Ba3Ir3Zn8 (Immm, no. 71); ML-DFT-r2SCAN; average interband dielectric loss factor ε″ over the 800–2500 nm band: 26.9
Y6Hf2N7 (R-3); ML-DFT-r2SCAN; average interband dielectric loss factor ε″ over the 800–2500 nm band: 22.1
CoMoZn (Cmcm); ML-DFT-r2SCAN; average interband dielectric loss factor ε″ over the 800–2500 nm band: 42.0
Sr8Mg2Pd (C2/m, no. 12); ML-DFT-r2SCAN; average interband dielectric loss factor ε″ over the 800–2500 nm band: 28.6
MgTa2Cd5Se8I5 (R3m, no. 160); ML-r2SCAN+rVV10; average interband dielectric loss factor ε″ over the 800–2500 nm band: 0.2
Ba2ICu4Ge3 (P-4m2, no. 115); ML-DFT-r2SCAN; average interband dielectric loss factor ε″ over the 800–2500 nm band: 25.4
Si2Sn6Ir3Pd4Rh (P321, no. 150); ML-DFT-r2SCAN; average interband dielectric loss factor ε″ over the 800–2500 nm band: 30.5
Ba5AuP (P2_1/m, no. 11); ML-DFT-r2SCAN; average interband dielectric loss factor ε″ over the 800–2500 nm band: 17.1
Pt5PdCu2 (Pbam, no. 55); ML-DFT-r2SCAN; average interband dielectric loss factor ε″ over the 800–2500 nm band: 65.3
InGa2Mg2 (C2/m, no. 12); ML-DFT-r2SCAN; average interband dielectric loss factor ε″ over the 800–2500 nm band: 49.4
BaTiSn (Cmcm, no. 63); ML-DFT-r2SCAN; average interband dielectric loss factor ε″ over the 800–2500 nm band: 13.9
CaTm4Al8 (I4/mmm, no. 139); ML-DFT-r2SCAN; average interband dielectric loss factor ε″ over the 800–2500 nm band: 36.3
Cu2MnP (P4/mmm, no. 123); ML-DFT-r2SCAN; average interband dielectric loss factor ε″ over the 800–2500 nm band: 27.2
SnNb6O8 (P-3, no. 147); ML-DFT-r2SCAN; average interband dielectric loss factor ε″ over the 800–2500 nm band: 9.8
Hf6Ta6Zn4CuIr (Cm, no. 8); ML-DFT-r2SCAN; average interband dielectric loss factor ε″ over the 800–2500 nm band: 46.4
Y3Ru2Ga9 (Immm, no. 71); ML-DFT-r2SCAN; average interband dielectric loss factor ε″ over the 800–2500 nm band: 32.8
Sr6Y3Al5Zn10 (Pbcm); ML-DFT-r2SCAN; average interband dielectric loss factor ε″ over the 800–2500 nm band: 38.8
Sr6Al12Ga9Pd2Au (Cmmm); ML-DFT-r2SCAN; average interband dielectric loss factor ε″ over the 800–2500 nm band: 33.5
Y12Zr15Sc2W10C30 (R3c, no. 161); ML-DFT-r2SCAN; average interband dielectric loss factor ε″ over the 800–2500 nm band: 28.0
SrCaPt10 (Pmmm, no. 47); ML-DFT-r2SCAN; average interband dielectric loss factor ε″ over the 800–2500 nm band: 46.1
TeRh2C (R3m); ML-DFT-r2SCAN; average interband dielectric loss factor ε″ over the 800–2500 nm band: 29.1
Ac2Ni4Ga3Ge (P-4m2, no. 115); ML-DFT-r2SCAN; average interband dielectric loss factor ε″ over the 800–2500 nm band: 40.2
MoPd3Rh2 (P4/mmm, no. 123); ML-DFT-r2SCAN; average interband dielectric loss factor ε″ over the 800–2500 nm band: 81.6
La8Nd2YMg6Pd8 (R-3m); ML-DFT-r2SCAN; average interband dielectric loss factor ε″ over the 800–2500 nm band: 40.5
ZrCoC (P-62m, no. 189); ML-DFT-r2SCAN; average interband dielectric loss factor ε″ over the 800–2500 nm band: 21.8
La3Zn4Au2 (C2/m, no. 12); ML-DFT-r2SCAN; average interband dielectric loss factor ε″ over the 800–2500 nm band: 44.4
Mg5Sn2 (Ibam, no. 72); ML-DFT-r2SCAN; average interband dielectric loss factor ε″ over the 800–2500 nm band: 34.2
ZnHg16Pd7 (P-3m1, no. 164); ML-r2SCAN+rVV10; average interband dielectric loss factor ε″ over the 800–2500 nm band: 35.1
V2MnCoIr2Al2 (P-4m2, no. 115); ML-DFT-r2SCAN; average interband dielectric loss factor ε″ over the 800–2500 nm band: 27.5
LaPdZn3 (Cmcm, no. 63); ML-DFT-r2SCAN; average interband dielectric loss factor ε″ over the 800–2500 nm band: 50.7
Sc2Pd8Te (P4/mmm, no. 123); ML-DFT-r2SCAN; average interband dielectric loss factor ε″ over the 800–2500 nm band: 28.1
MgZn2Sb (P63/mmc); ML-DFT-r2SCAN; average interband dielectric loss factor ε″ over the 800–2500 nm band: 19.2